Estimates for ideal, clean interfaces

crystal, functional, remark, work of separation [J/m²]
cubic Ni3Ge(110) with a hcp Er(0001) overlayer, ML-r2SCAN+rVV10, -, 4.32
Pm-3m Cu3Au(110) on P4/nmm TmOI(001), ML-r2SCAN+rVV10, this method failed a lab check: work of separation, 0.67
zinc-blende AlSb(100) with a B2 ErMg(100) overlayer, ML-r2SCAN+rVV10, this method failed a lab check: work of separation, 2.43
NbN(110) covered by Pd(111), ML-r2SCAN+rVV10, "this method has passed no lab check, and failed one on pairs that react", 3.9